Within ML-r²SCAN, CoPPd2 [P4/mmm, No. 123] is found to have a cohesive energy including spin-orbit coupling of 4.4 eV per atom.
CuGeLa3PtRe3 [P-6, No. 174] was studied in ML-r²SCAN, where its interband imaginary permittivity ε″ at 0.5 eV equals 50.
Within ML-r²SCAN+SOC, InSbSe5Sr2 [Cmc21, No. 36] is found to have a spin-orbit-induced spin splitting in the conduction band of 1 meV.
Sr9Li7Nb7Fe2O33 [Pna21] was studied in ML-r²SCAN, where its piezoelectric stress coefficient e33 maximized over crystal orientation equals 0.5 C/m².
Within ML-r²SCAN, Ba2CaPt9 [R-3m, No. 166] is found to have a density of states at the Fermi level of 0.56 per eV per atom.
Within ML-r²SCAN, La2Ni3GaHf4 [P-4m2] is found to have an interband imaginary permittivity ε″ at 5 eV of 8.4.
O3SiSn [P21/m, No. 11] was studied in ML-r²SCAN+SOC, where its magnitude of the valence-band spin splitting equals 0.0 meV.
SbSe2Te3Y6 [C2/m, No. 12] was studied in ML-r²SCAN+rVV10, where its elastic modulus c13 equals 55 GPa.
Within ML-HSE06+SOC, Al0.375Ga0.625N/In0.125Al0.875N on In0.3125Al0.6875N(0001) is found to have an estimated band gap Eg of Al0.375Ga0.625N of 3.5 eV.
Within ML-r²SCAN, Ag2Au9Ge [P4/mmm, No. 123] is found to have an elastic modulus c12 of 127 GPa.
Within ML-r²SCAN with HSE06 band edges, Mg on Ga's site in InGa3P4 [P-43m] (remark: further charges may be stable) is found to have a trap depth Ec − Et (0/-) of 2.0 eV.
SnGa2Ta2O9 [Aea2] was studied in ML-r²SCAN shifted to the HSE06 gap, where its ideal PCE at 0.5 μm absorber thickness (direct transitions only) equals 0 %.